Estimated by a model fitted to DFT

ML-estimated r2SCAN+rVV10 predicts that PdGe(101) on PdAs2(100) has a work of separation W_sep of 1.73 J m⁻².
ML-estimated r2SCAN+rVV10 gives P63/m Nb3S4(10-10) on I41/amd ScVO4(101) (remark: this method failed a lab check: work of separation) a work of separation W_sep of 1.63 J m⁻².
ML-estimated r2SCAN+rVV10 predicts that AuSn(0001) on SiTe2(01-11) has a work of separation W_sep of 1.12 J m⁻².
ML-estimated r2SCAN+rVV10 predicts that ZrB2(10-11) on PtCoO2(11-20) has a work of separation W_sep of 3.31 J m⁻².